To the reader: each result here is what a machine-learned model estimates the named functional would give, not a calculation or measurement. Some random noise has been added.

The short answer is that the ML-predicted r2SCAN interfacial work of separation (both surfaces relaxed, impurity retained by the one that binds it more strongly) for an overlayer of Sb(0001) on wurtzite-type AlN(11-20) with Cl at 4.7 atoms per nm² at the buried interface (remark: not checked against measurements) is 0.3 J/m2.
ML-predicted r2SCAN puts the segregation energy (final minus initial energy as the dopant leaves the semiconductor interior for the best interface site) for the amorphous Tb2O3/Si(001) interface with one vanadium atom in an interstitial position (remark: an idealized interface; a learned potential made the glass) at -3.3 eV.
The ML-predicted r2SCAN+rVV10 result for the interfacial work of separation (both surfaces relaxed, impurity retained by the one that binds it more strongly) of Co-ended FeSi-type CoSi(111) coated with W(110), with a sheet density of 6.0e14 O atoms per cm² at the boundary (remark: this method has passed no lab check, and failed one on pairs that react) is 2.3 J/m2.
Going by ML-predicted r2SCAN+rVV10, the relaxed interfacial work of separation for Cu(001) on rock salt-type NbC(110) with 12.4 atoms of F per square nanometre between them (remark: this method has passed no lab check, and failed one on pairs that react) should be 1.31 J/m2.
In the case of the ZrC (rock salt)/Si(110) interface with the Al-on-Si substitution (remark: an idealized interface), the best-site segregation energy from ML-predicted r2SCAN is about -0.9 eV.
Turning to germanium containing a single Mo interstitial and Mn on a host lattice site as nearest neighbours (remark: all defects neutral), the ML-predicted HSE06 pair binding energy amounts to 2.5 eV.
Entry for Mg on the Ge sublattice immediately neighbouring a substitutional As atom in Ge: ML-predicted HSE06 neutral binding energy (referenced to the two isolated neutral defects, positive if pairing is favoured) = 1.8 eV.
Applied to the vacancy-dopant cluster Ge3SnV in silicon (remark: all defects neutral), ML-predicted HSE06 gives the overall binding energy as 2.3 eV.
What does ML-predicted r2SCAN give for the relaxed separation work of K(110) deposited over 2.7e14 F atoms per square centimetre on LaB6(111) (calcium hexaboride structure) (remark: not checked against measurements)? about 0.7 J/m².
Applied to silicon containing a single N interstitial attached to a complex of one vacancy and one Te on adjoining lattice sites (remark: all defects neutral), ML-predicted HSE06 gives the interstitial-to-cluster binding energy as 4.0 eV.
In this work, the segregation energy (dopant energy at the best interface site minus that inside the semiconductor) for a single B atom replacing Si at the TiGe2/Si(111) interface (remark: an idealized interface) at the ML-predicted r2SCAN level is about -0.9 eV.
The ML-predicted r2SCAN+rVV10 prediction for the relaxed separation work of the CuZn(110)/TaSi2(11-21) (C40 structure) junction incorporating a sheet density of 1.1e15 Cr atoms per cm² (remark: this method has passed no lab check, and failed one on pairs that react) is about 3.8 J/m².
Entry for the dopant-decorated vacancy Ga2SV in silicon: ML-predicted HSE06 overall cluster binding energy (all species neutral, positive when more stable than the fully separated parts) = about 5.7 eV.
The predicted best-site segregation energy (interface minus semiconductor interior) for interstitial Cl in the interfacial region of La5Si3/Ge(001) (remark: an idealized interface), using ML-predicted r2SCAN, is about -4.8 eV.
Applied to the first-neighbour pair formed by the Na interstitial and a single Sn atom replacing Ge in SiGe, ML-predicted HSE06 gives the defect-pair binding energy (all species neutral, positive for attraction) as 0.5 eV.
Turning to the Y3Si5 (AlB2 type with ordered vacancies)/SiGe(110) heterointerface hosting substitutional Sb (remark: an idealized interface), the ML-predicted r2SCAN best-site segregation energy amounts to -1.1 eV.
In this work, the relaxed separation energy per unit area for a film of CuZn(110) on C40-type TaSi2(11-21) with H at a coverage of 0.55 ML at the interface (remark: this method has passed no lab check, and failed one on pairs that react) at the ML-predicted r2SCAN+rVV10 level is 2.0 J/m².
ML-predicted HSE06 predicts the total complex binding energy (summed formation energies of the neutral constituents minus that of the neutral cluster) for the vacancy-dopant cluster SiBi2V in germanium to be 3.6 eV.
